At the ML-r2SCAN+rVV10 level, W(110) on GaN(11−20) (wurtzite structure) (remark: this method failed a lab check) shows a work of separation of 2.9 J/m².